## Al2 Ba1 F8 in C2/m, #12
ML-DD-RSH-CAM with spin-orbit coupling results
predicted bandgap: 11.25 eV

## Pr5Zn3 in P63/mcm, (0001) surface
ML-DFT-r2SCAN results
electron work function: 2.77 eV

## As3 Hf2 Pd4 Sb1 Sn1 in P-3, #147
ML-DFT-r2SCAN results
Drude plasma frequency: 2.45 eV

## Ni1 Ru1 Sc2 Te2(1 0 2) surface in I-42d, #122
ML-r2SCAN+rVV10 results
E_surf: 1.45 J m⁻²